# ML estimates (not calculations)

ML-HSE06 run on orthorhombic Ga4AsP3 (Pmn21) finished: predicted least direct gap = 2.1 eV
ML-HSE06 run on triclinic C14H18V2S6 (P-1) finished: predicted least direct gap = 2.3 eV
ML-HSE06 run on monoclinic MgBiF5 (P21/c) finished: predicted least direct gap = 6.6 eV
ML-HSE06 run on tetragonal RbAuHfS4 (I-4) finished: predicted least direct gap = 2.1 eV